Surrogate-model predictions

At the ML-predicted r2SCAN+rVV10 level, Ni$_3$Sn$_4$(100)/TmMg(100) shows a work of separation of 3.41 J m-2.
At the ML-predicted r2SCAN+rVV10 level, LiTl(110)/MoN(10-11) shows a work of separation of 2.01 J m-2.